Estimates from a network trained on simulations for known or invented materials.

We ran ML-r²SCAN with HSE06's shift on amorphous Ge<sub>49</sub>W<sub>17</sub>Se<sub>34</sub> (remark: a learned potential made the glass; this method failed a lab check) and found that its estimated Tauc-plot optical bandgap is 1.04 eV.
We ran ML-r²SCAN with HSE06's shift on amorphous Sn74Sb18S8 oxide (remark: a learned potential made the glass; this method failed a lab check) and found that its estimated Tauc-plot optical bandgap is 2.46 eV.
We ran ML-r²SCAN with HSE06's shift on amorphous W73Sc27 oxide (remark: a learned potential made the glass; this method failed a lab check) and found that its estimated Tauc-plot optical bandgap is 4.25 eV.
When amorphous 45.2TiO<sub>2</sub>–33.9SiO<sub>2</sub>–13P<sub>2</sub>O<sub>5</sub>–7.9ZrO<sub>2</sub> (mol%) is calculated with ML-r²SCAN with HSE06's shift (remark: a learned potential made the glass; this method failed a lab check), the estimated Tauc-plot optical bandgap is 4.42 eV.
We ran ML-r²SCAN with HSE06's shift on amorphous 38.4SiO<sub>2</sub>–16.3In<sub>2</sub>O<sub>3</sub>–24.4SnO<sub>2</sub>–20.9WO<sub>3</sub> (mol%) (remark: a learned potential made the glass; this method failed a lab check) and found that its estimated Tauc-plot optical bandgap is 4.02 eV.
We ran ML-r²SCAN with HSE06's shift on amorphous 26.5In<sub>2</sub>O<sub>3</sub>–20.6Al<sub>2</sub>O<sub>3</sub>–29.4WO<sub>3</sub>–23.5ZnO (mol%) (remark: a learned potential made the glass; this method failed a lab check) and found that its estimated Tauc-plot optical bandgap is 3.86 eV.
We ran ML-r²SCAN with HSE06's shift on amorphous Ge<sub>26</sub>Si<sub>16</sub>S<sub>58</sub> (remark: a learned potential made the glass; this method failed a lab check) and found that its estimated Tauc-plot optical bandgap is 1.79 eV.
When amorphous Ta46Bi36Te18 oxide is calculated with ML-r²SCAN with HSE06's shift (remark: a learned potential made the glass; this method failed a lab check), the estimated Tauc-plot optical bandgap is 3.98 eV.
We ran ML-r²SCAN with HSE06's shift on amorphous Al55Fe30Zr15 oxide (remark: a learned potential made the glass; this method failed a lab check) and found that its estimated Tauc-plot optical bandgap is 4.34 eV.
We ran ML-r²SCAN with HSE06's shift on amorphous As<sub>50</sub>Ge<sub>26</sub>Te<sub>13</sub>Se<sub>11</sub> (remark: a learned potential made the glass; this method failed a lab check) and found that its estimated Tauc-plot optical bandgap is 0.65 eV.
When amorphous Zr<sub>39</sub>As<sub>13</sub>Ag<sub>48</sub> is calculated with ML-r²SCAN with HSE06's shift (remark: a learned potential made the glass; this method failed a lab check), the estimated Tauc-plot optical bandgap is 2.24 eV.
We ran ML-r²SCAN with HSE06's shift on amorphous 38.3SiO<sub>2</sub>–28.7ZnO–26.6HfO<sub>2</sub>–6.4Ga<sub>2</sub>O<sub>3</sub> (mol%) (remark: a learned potential made the glass; this method failed a lab check) and found that its estimated Tauc-plot optical bandgap is 4.97 eV.